{"compound": "glassy Al0.41La0.4Si0.19O1.595", "method": "an ML model of a learned potential", "mass per unit volume [g cm⁻³]": 4.4}
{"compound": "amorphous As29Ge13Se48S10", "method": "an ML model of a learned potential", "mass per unit volume [g cm⁻³]": 3.9}
{"compound": "glassy SiYOxNy (Si:Y = 70:30, O:N = 73:27)", "method": "an ML model of a learned potential", "mass per unit volume [g cm⁻³]": 3.4}
{"compound": "amorphous S51Ta49 oxynitride with 29% N", "method": "an ML model of a learned potential", "mass per unit volume [g cm⁻³]": 5.2}
{"compound": "glassy TaSiMgOxNy (Ta:Si:Mg = 45:41:14, O:N = 73:27)", "method": "an ML model of a learned potential", "mass per unit volume [g cm⁻³]": 5.3}
{"compound": "glassy Ge0.37As0.14Se0.49", "method": "an ML model of a learned potential", "mass per unit volume [g cm⁻³]": 4.5}
{"compound": "glassy Ta0.53Si0.37Al0.1O2.215", "method": "an ML model of a learned potential", "mass per unit volume [g cm⁻³]": 4.7}
{"compound": "glassy Sc0.57Si0.43O1.715", "method": "an ML model of a learned potential", "mass per unit volume [g cm⁻³]": 3.1}
{"compound": "glassy Al0.73Si0.15Sc0.12O1.575", "method": "an ML model of a learned potential", "mass per unit volume [g cm⁻³]": 2.9}
{"compound": "glassy Ge0.22Te0.52S0.26", "method": "an ML model of a learned potential", "mass per unit volume [g cm⁻³]": 4.5}
{"compound": "amorphous Si62Sr27Y11 oxide", "method": "an ML model of a learned potential", "mass per unit volume [g cm⁻³]": 3.3}
{"compound": "amorphous Sb29Ge10Se42Te19", "method": "an ML model of a learned potential", "mass per unit volume [g cm⁻³]": 5.1}
{"compound": "glassy SiAlTiOxNy (Si:Al:Ti = 62:33:5, O:N = 91:9)", "method": "an ML model of a learned potential", "mass per unit volume [g cm⁻³]": 2.5}
{"compound": "glassy Mn0.22Sb0.09Se0.69", "method": "an ML model of a learned potential", "mass per unit volume [g cm⁻³]": 4.5}
{"compound": "glassy Si0.87Y0.13O1.935", "method": "an ML model of a learned potential", "mass per unit volume [g cm⁻³]": 2.5}
{"compound": "amorphous Si42Mg36La14Ta8 oxide", "method": "an ML model of a learned potential", "mass per unit volume [g cm⁻³]": 3.8}
{"compound": "glassy AlYOxNy (Al:Y = 74:26, O:N = 60:40)", "method": "an ML model of a learned potential", "mass per unit volume [g cm⁻³]": 3.7}
{"compound": "amorphous Al78Sb18Sr4 oxide", "method": "an ML model of a learned potential", "mass per unit volume [g cm⁻³]": 3.5}
{"compound": "glassy Ge0.32Si0.18As0.42Sb0.08", "method": "an ML model of a learned potential", "mass per unit volume [g cm⁻³]": 4.7}
{"compound": "glassy SiMgOxNy (Si:Mg = 92:8, O:N = 76:24)", "method": "an ML model of a learned potential", "mass per unit volume [g cm⁻³]": 2.5}
{"compound": "amorphous La53As47 oxynitride with 33% N", "method": "an ML model of a learned potential", "mass per unit volume [g cm⁻³]": 5.4}
{"compound": "glassy SiLaAlOxNy (Si:La:Al = 47:33:20, O:N = 79:21)", "method": "an ML model of a learned potential", "mass per unit volume [g cm⁻³]": 4.1}
{"compound": "glassy Al0.66Si0.2Ta0.14O1.74", "method": "an ML model of a learned potential", "mass per unit volume [g cm⁻³]": 3.6}
{"compound": "glassy SiAlOxNy (Si:Al = 62:38, O:N = 70:30)", "method": "an ML model of a learned potential", "mass per unit volume [g cm⁻³]": 2.7}
{"compound": "amorphous Al77Mg17Ti6 oxide", "method": "an ML model of a learned potential", "mass per unit volume [g cm⁻³]": 2.9}
{"compound": "glassy Si0.37Sr0.33Al0.3O1.52", "method": "an ML model of a learned potential", "mass per unit volume [g cm⁻³]": 3.3}
{"compound": "glassy Mg0.55Si0.26Ta0.14Al0.05O1.495", "method": "an ML model of a learned potential", "mass per unit volume [g cm⁻³]": 3.9}
{"compound": "glassy Ge0.17Si0.08Se0.75", "method": "an ML model of a learned potential", "mass per unit volume [g cm⁻³]": 3.7}
{"compound": "amorphous Si79Ta21 oxynitride with 37% N", "method": "an ML model of a learned potential", "mass per unit volume [g cm⁻³]": 3.8}
{"compound": "glassy Ga0.04Ge0.09As0.16Se0.71", "method": "an ML model of a learned potential", "mass per unit volume [g cm⁻³]": 4.2}
{"compound": "glassy Si0.82Mg0.11Ta0.07O1.925", "method": "an ML model of a learned potential", "mass per unit volume [g cm⁻³]": 2.6}
{"compound": "glassy Ge0.54Te0.19Se0.27", "method": "an ML model of a learned potential", "mass per unit volume [g cm⁻³]": 5.0}